Properties predicted by machine learning for materials that may not exist.

We ran ML-r²SCAN on Lu2Al5ZnInRh5 (space group No. 129) and found that its cohesion energy is 5.0 eV/atom.
We ran ML-r²SCAN on CaPbWO6 (space group No. 139) and found that its electron effective mass along c is 1.7 m_e.